Surrogate-model predictions

Compound  Method  Remark  Ideal work of separation (W_sep) [J m⁻²]
α-Ga (111)/orthorhombic Ir3Si4 (100)  ML-predicted r2SCAN+rVV10  -  2.4
zinc-blende AlSb (100)/hexagonal GdInO3 (10-10)  ML-predicted r2SCAN+rVV10  -  1.9
orthorhombic PtSi (011)/cubic CaO (100)  ML-predicted r2SCAN+rVV10  this method failed a lab check: work of separation  1.5
cubic ScB12 (110)/post-perovskite CaPtO3 (110)  ML-predicted r2SCAN+rVV10  this method failed a lab check: work of separation  4.8